Neural-network predictions for real and hypothetical materials (not calculations).

1. amorphous SiO2/HfO2 with an oxide layer of 50% Al and 50% C, at 3.6×10¹⁴ cations/cm²: ML-r2SCAN meta-GGA (remark: a learned potential made the glass; this method failed a lab check; the HfO2 is largely crystalline) shift in threshold voltage -0.092 V
2. (Ba,Mo)O$_{x}$-inserted amorphous SiO$_{2}$/HfO$_{2}$ (inserted cations: 75% Ba, 25% Mo): ML-r2SCAN meta-GGA (remark: a learned potential made the glass; this method failed a lab check; the HfO2 is largely crystalline) shift in threshold voltage -1.148 V
3. (Nb,Tc)O$_{x}$-inserted amorphous SiO$_{2}$/HfO$_{2}$ (inserted cations: 50% Nb, 50% Tc): ML-r2SCAN meta-GGA (remark: a learned potential made the glass; this method failed a lab check; the HfO2 is largely crystalline) shift in threshold voltage -0.240 V
4. (Po,Pr)O$_{x}$-inserted amorphous SiO$_{2}$/HfO$_{2}$ (inserted cations: 75% Po, 25% Pr): ML-r2SCAN meta-GGA (remark: a learned potential made the glass; this method failed a lab check; the HfO2 is largely crystalline) shift in threshold voltage -0.804 V
5. (Ce,Th)O$_{x}$-inserted amorphous SiO$_{2}$/HfO$_{2}$ (inserted cations: 50% Ce, 50% Th): ML-r2SCAN meta-GGA (remark: a learned potential made the glass; this method failed a lab check; the HfO2 is largely crystalline) shift in threshold voltage -0.456 V
6. (Ga,Eu)O$_{x}$-inserted amorphous SiO$_{2}$/HfO$_{2}$ (inserted cations: 75% Ga, 25% Eu): ML-r2SCAN meta-GGA (remark: a learned potential made the glass; this method failed a lab check; the HfO2 is largely crystalline) shift in threshold voltage -0.046 V
7. amorphous SiO2/HfO2 with an oxide layer of 75% V and 25% Mg: ML-r2SCAN meta-GGA (remark: a learned potential made the glass; this method failed a lab check; the HfO2 is largely crystalline) shift in threshold voltage -0.198 V
8. (Tc,Ti)O$_{x}$-inserted amorphous SiO$_{2}$/HfO$_{2}$ (inserted cations: 75% Tc, 25% Ti): ML-r2SCAN meta-GGA (remark: a learned potential made the glass; this method failed a lab check; the HfO2 is largely crystalline) shift in threshold voltage -0.175 V